Q: What does ML-DFT-r2SCAN give for Ti6Be3Al2Co4Ru (#229)?
A: The lowest volume plasmon energy E_p is 18 eV.

Q: What does ML-r2SCAN+rVV10 give for B-terminated aluminium diboride-type HfB2(0001) with a CuPd(110) overlayer (remark: this method failed a lab check)?
A: The metal–substrate work of adhesion W_a (not exceeding 2σ_metal) is 4.0 J/m2.